Approximate values from a learned model for possibly hypothetical materials (not simulated directly)

When amorphous Ta–Mg–O (20.5 at.% Ta, 14.2 at.% Mg and 65.3 at.% O) is calculated with ML-r2SCAN+rVV10 (remark: a learned potential made the glass), the mass density is 6.71 g cm⁻³.

We ran ML-HSE06 with spin–orbit coupling on In0.8125Al0.1875As/In0.1875Al0.375Ga0.4375Sb on In0.75Al0.25As(001) (remark: this method failed a lab check) and found that its conduction band offset (second layer relative to the first layer) is 0.93 eV.

When amorphous Ga–Ba–Zr–O–N (29.3 at.% Ga, 8.9 at.% Ba, 6.2 at.% Zr, 36.1 at.% O and 19.5 at.% N) is calculated with ML-r2SCAN with HSE06's shift (remark: a learned potential made the glass; this method failed a lab check), the predicted optical band gap (Tauc) is 3.19 eV.

When MgGeN2 [Pna21] is calculated with ML-DFT (PBEsol), the bulk elastic modulus is 157 GPa.

We ran ML-r2SCAN meta-GGA on BaZr2Ge3O11 [C2/c] (remark: without LO-TO splitting) and found that its highest phonon wavenumber at q = 0 (without LO–TO splitting) is 905 cm^-1.

We ran ML-r2SCAN meta-GGA on Ca3USc2P6 [C2/m] and found that its isotopically pure average lattice thermal conductivity at room temperature (r2SCAN, BTE) is 9.1 W m⁻¹ K⁻¹.

When the Bi_i defect in TbBiP2Cl2O6 [R-3m] is calculated with ML-HSE06 hybrid DFT (remark: further charges may be stable; 4f levels left out), the (0/+1) defect level above the top of the valence band is 3.28 eV.

When the (100) surface of MgPbAl4O8 [Imm2] is calculated with ML-r2SCAN meta-GGA, the surface energy γ is 1.37 J/m^2.

We ran ML-r2SCAN+rVV10 on C3H7N11O2 [Cc] and found that its hole effective mass is 11.1 mₑ.

When N3CrO6 [R3] is calculated with ML-HSE06, on the structure from r2SCAN, the ion-clamped dielectric constant is 3.12.

We ran ML-BEEF-vdW, on RPBE's structures on a NiMgP(100) slab [F-43m] and found that its O adsorption energy (BEEF-vdW) is -0.61 eV.

We ran an ML model of a dielectric-dependent hybrid with spin–orbit coupling on the SrZr0.25Hf0.75O3/NaTaO3 interface on a (001) LaLuO3 substrate (remark: this method failed a lab check) and found that its valence band offset (first layer relative to the second layer) is -0.53 eV.

When Hf2MoAl3 [P63/mmc] is calculated with ML-r2SCAN+rVV10, the shear elastic modulus is 95 GPa.

We ran ML-r2SCAN+rVV10 on the Sr(111)/LaOCl(001) interface (remark: this method failed a lab check) and found that its interfacial work of separation is 0.38 J/m^2.

When V4Si4O13 [P-1] is calculated with ML-r2SCAN+U and HSE06, the ion-clamped dielectric constant is 3.89.

We ran ML-r2SCAN+rVV10 on the hexagonal HfB2(0001)/orthorhombic Mo2C(111) interface (remark: this method failed a lab check) and found that its interfacial work of separation is 5.11 J/m^2.

We ran ML-r2SCAN meta-GGA on a single zinc impurity atom in manganese metal [Im-3m] and found that its solution energy relative to the elemental solute is -0.15 eV.

When Ge(110) with an Au2Ga overlayer is calculated with ML-r2SCAN with HSE06 band edges (remark: this method failed a lab check), the electron injection barrier is 0.70 eV.

We ran an ML model of a dielectric-dependent hybrid with spin–orbit coupling on the KTa0.5Sb0.5O3/BiAl0.5Ga0.5O3 interface on a (001) LaScO3 substrate (remark: this method failed a lab check) and found that its conduction band offset (second layer relative to the first layer) is -0.85 eV.

We ran ML-r2SCAN with hybrid band edges on a Si0.5Sn0.5O1.71N0.19/InSb stack (remark: a learned potential made the glass; this method failed a lab check) and found that its conduction band offset (insulator relative to the semiconductor) is 1.79 eV.

When Cr2O2(BO3) [C2/c] is calculated with ML-r2SCAN+U, the predicted band gap is 0.00 eV.

When YGa3O6 [P212121] is calculated with ML-r2SCAN meta-GGA, the ion-clamped dielectric constant is 3.94.

We ran ML-r2SCAN+rVV10 on Y2FeTa5Al2 [P4/mbm] and found that its shear elastic modulus is 61 GPa.

When BaRhIrGe2 [I-4m2] is calculated with ML-r2SCAN meta-GGA, the ħω_p is 3.41 eV.